A fitted model's guesses for possibly hypothetical materials

ScPSe3S (space group P-1), F on Se's site
functional: ML-r²SCAN+rVV10 with HSE06 band edges
remark: further charges may be stable
trap level E$_{t}$ − E$_{v}$ (1+/0): 0.88 eV

BaSm$_{2}$PtO$_{5}$ (space group P4/mbm, #127), magnesium atom occupying a samarium lattice site
functional: ML-HSE06
remark: further charges may be stable; 4f levels left out
trap level E$_{t}$ − E$_{v}$ (1+/0): 0.33 eV

Ag$_{6}$Mo$_{10}$O$_{33}$ (space group P$\bar{1}$, #2), native silver interstitial
functional: ML-r²SCAN with HSE06 band edges
remark: further charges may be stable
trap level E$_{t}$ − E$_{v}$ (1+/0): 2.50 eV

HgRh2Se4 (space group Fd-3m), Ba on Hg's site
functional: ML-HSE06
remark: further charges may be stable
trap level E$_{t}$ − E$_{v}$ (1+/0): 0.15 eV

Ba$_{2}$Si$_{5}$N$_{8}$ (space group Pmn2$_{1}$, #31), nitrogen on the silicon site
functional: ML-r²SCAN with HSE06 band edges
remark: further charges may be stable
trap level E$_{t}$ − E$_{v}$ (1+/0): 1.10 eV

MgB7 (space group Imma), Be on B's site
functional: ML-r²SCAN with HSE06 band edges
remark: further charges may be stable
trap level E$_{t}$ − E$_{v}$ (1+/0): 0.23 eV

AlSbO4 (space group P21/c), interstitial O
functional: ML-HSE06
remark: further charges may be stable
trap level E$_{t}$ − E$_{v}$ (1+/0): 0.76 eV

Ca$_{2}$SiO$_{4}$ (space group Pnma, #62), lithium atom occupying a calcium lattice site
functional: ML-HSE06
remark: further charges may be stable
trap level E$_{t}$ − E$_{v}$ (1+/0): 0.18 eV

weberite Ca$_{2}$Sb$_{2}$O$_{7}$, tellurium atom occupying an antimony lattice site
functional: ML-r²SCAN with HSE06 band edges
remark: further charges may be stable
trap level E$_{t}$ − E$_{v}$ (1+/0): 3.19 eV

C$_{9}$H$_{5}$N$_{3}$ (space group P2$_{1}$/c, #14), oxygen atom occupying a nitrogen lattice site
functional: ML-r²SCAN+rVV10 with HSE06 band edges
remark: further charges may be stable
trap level E$_{t}$ − E$_{v}$ (1+/0): 1.16 eV

Cu$_{3}$In$_{2}$O$_{6}$ (space group R3, #146), oxygen on the copper site
functional: ML-DD-RSH-CAM
remark: further charges may be stable
trap level E$_{t}$ − E$_{v}$ (1+/0): 1.60 eV

ZrF$_{4}$ (space group P2$_{1}$/c, #14), hydrogen in an interstitial position
functional: ML-r²SCAN with HSE06 band edges
remark: further charges may be stable
trap level E$_{t}$ − E$_{v}$ (1+/0): 6.37 eV

BaSe$_{3}$ (space group P$\bar{4}$2$_{1}$m, #113), fluorine atom occupying a selenium lattice site
functional: ML-HSE06
remark: further charges may be stable
trap level E$_{t}$ − E$_{v}$ (1+/0): 0.43 eV

CaSc2TiO6 (space group R3), Ti on Sc's site
functional: ML-r²SCAN with HSE06 band edges
remark: further charges may be stable
trap level E$_{t}$ − E$_{v}$ (1+/0): 4.20 eV

Al$_{4}$C$_{3}$ (space group R$\bar{3}$m, #166), carbon vacancy
functional: ML-DD-RSH-CAM
remark: further charges may be stable
trap level E$_{t}$ − E$_{v}$ (1+/0): 1.92 eV

Ta$_{2}$Pt$_{3}$Se$_{8}$ (space group Pbam, #55), iron atom occupying a platinum lattice site
functional: ML-DD-RSH-CAM
remark: further charges may be stable
trap level E$_{t}$ − E$_{v}$ (1+/0): 0.33 eV

YScO$_{2}$Se (space group P2$_{1}$/m, #11), hydrogen atom occupying a selenium lattice site
functional: ML-HSE06
remark: further charges may be stable
trap level E$_{t}$ − E$_{v}$ (1+/0): 2.34 eV

ordered Ga$_{0.75}$In$_{0.25}$P (space group P$\bar{4}$3m, #215), phosphorus on the gallium site
functional: ML-HSE06
remark: further charges may be stable
trap level E$_{t}$ − E$_{v}$ (1+/0): 1.22 eV

ordered LiTa$_{0.75}$Nb$_{0.25}$O$_{3}$ (space group R3, #146), hydrogen in an interstitial position
functional: ML-HSE06
remark: further charges may be stable
trap level E$_{t}$ − E$_{v}$ (1+/0): 4.38 eV

TeS (space group P4$_{2}$/m, #84), cobalt in an interstitial position
functional: ML-r²SCAN with HSE06 band edges
remark: further charges may be stable
trap level E$_{t}$ − E$_{v}$ (1+/0): 0.97 eV

Sc$_{2}$Se$_{3}$ (space group C2/m, #12), lithium in an interstitial position
functional: ML-HSE06
remark: further charges may be stable
trap level E$_{t}$ − E$_{v}$ (1+/0): 1.40 eV

Sr$_{2}$PtSnO$_{6}$ (space group P2$_{1}$/c, #14), oxygen vacancy
functional: ML-HSE06
remark: further charges may be stable
trap level E$_{t}$ − E$_{v}$ (1+/0): 1.00 eV

GaCrS3 (space group C2/c), P on Cr's site
functional: ML-DD-RSH-CAM
remark: further charges may be stable
trap level E$_{t}$ − E$_{v}$ (1+/0): 1.49 eV

RbLuTe2 (space group R-3m), interstitial Lu
functional: ML-HSE06
remark: further charges may be stable
trap level E$_{t}$ − E$_{v}$ (1+/0): 1.94 eV

ordoñezite (ZnSb$_{2}$O$_{6}$), rhenium atom occupying an antimony lattice site
functional: ML-r²SCAN with HSE06 band edges
remark: further charges may be stable
trap level E$_{t}$ − E$_{v}$ (1+/0): 2.33 eV

Cu$_{4}$O(PO$_{4}$)$_{2}$ (space group P$\bar{1}$, #2), native oxygen interstitial
functional: ML-HSE06
remark: further charges may be stable
trap level E$_{t}$ − E$_{v}$ (1+/0): 0.84 eV

FePdF$_{6}$ (space group R$\bar{3}$, #148), oxygen atom occupying a fluorine lattice site
functional: ML-HSE06
remark: further charges may be stable
trap level E$_{t}$ − E$_{v}$ (1+/0): 0.53 eV

BeSe (space group F$\bar{4}$3m, #216), aluminum atom occupying a beryllium lattice site
functional: ML-HSE06
remark: further charges may be stable
trap level E$_{t}$ − E$_{v}$ (1+/0): 3.41 eV

K9LiY9MnSb13 (space group P-1), Pd on Y's site
functional: ML-r²SCAN+rVV10 with HSE06 band edges
remark: further charges may be stable
trap level E$_{t}$ − E$_{v}$ (1+/0): 0.17 eV

Bi$_{2}$O$_{3}$ (space group C2/m, #12), native oxygen interstitial
functional: ML-r²SCAN with HSE06 band edges
remark: further charges may be stable
trap level E$_{t}$ − E$_{v}$ (1+/0): 0.64 eV

ErAgTe2 (space group P212121), interstitial Ag
functional: ML-r²SCAN with HSE06 band edges
remark: further charges may be stable; 4f levels left out
trap level E$_{t}$ − E$_{v}$ (1+/0): 1.44 eV

HfZr$_{2}$N$_{4}$ (space group P2$_{1}$/m, #11), niobium atom occupying a zirconium lattice site
functional: ML-HSE06
remark: further charges may be stable
trap level E$_{t}$ − E$_{v}$ (1+/0): 1.50 eV